Machine-learning estimates for materials that may not exist (not calculations):

ML-r2SCAN with HSE06's shift predicts that Se₅₅Sb₃₆Ge₉ glass (remark: a learned potential made the glass; this method failed a lab check) has a predicted Tauc band gap of 1.15 eV.

ML-r2SCAN meta-GGA predicts that orthorhombic Tb₃Cr₃Ga₁₂Si₆Ge₂ (Pbam) has a K_0 of 94 GPa.

ML-r2SCAN+rVV10 gives CoGe4Mo4P8 (Pnnm) a formation enthalpy of -0.41 eV/atom.

ML-r2SCAN meta-GGA predicts that monoclinic V₂PdAu₂ (112) (C2/m) has an E_vac − E_F of 4.63 eV.